Estimates, from a fitted model

Columns: ML-estimated Debye temperature [kelvin]; ML-estimated elastic modulus [GPa]; ML-estimated total thermal conductivity [W/m·K]
Na-Cu-Zr-Yb compound NaCuZrYb3 (space group Pnma) = 148 33.0 9.1
Zr-Ti-W compound ZrTiW = 249 119 19.6
B2.3Mo5P0.7 = 499 370 24.0
Li-Pt-Cu compound LiPtCu4 = 306 129 109
gold platinum telluride (Au0.67Pt0.33Te2) = 182 63 1.27
W5PB2 (space group I4/mcm) = 407 395 22.1
Bi2Te2.9Se0.1 = 161 47.5 1.24
Li-Pb-Tl compound LiPb4Tl3 = 91.1 18.7 27.2
SrFe1.8Pb0.2Ga9 = 307 113 5.9
O7Pb2Tb2 = 373 187 1.64
YCu2Bi2S2Ge0.52O3.48 = 264 92 0.93
SmSbSe = 239 92 9.4
Ru-Bi compound RuBi = 200 127 10.2
InCuZrTe3 (space group Pnma) = 179 49.5 1.06
Ba2Be4Ag3Sb5 = 261 83 2.13
KGe3Pt = 261 84 23.4
Ge1.2Bi0.8 = 179 59 6.7
Y0.06Sc0.94Ti2Ga4 = 398 161 16.8
Zr4Mn0.2Cr1.8O = 308 151 2.66
Lu4Cd2Ge3S11 = 244 69 1.25
copper tantalum arsenide (CuTaAs) = 286 173 6.0
Na5Ge1.55P1.45 = 292 34.6 1.18
F2 = 157 8.9 2.33
Fe-Ni compound Fe0.47Ni0.53 = 434 201 137
Sr3P2(SiO4)3 = 468 103 2.14
Ta-Ru compound Ta1.58Ru0.42 = 297 244 38.9
Nb-Co compound Nb7.7Co5.3 (space group R-3m) = 372 221 11.3
rubidium zirconium copper oxide (RbZrCuO3) = 316 82 1.78
Co0.089Os0.08As2Ru0.801Ir0.03 = 415 234 7.2
YRh3B0.15C0.85 = 360 194 4.98
Cr2Mn3Si5 = 700 312 6.2
Mg-Ni compound Mg2Ni17 = 434 198 82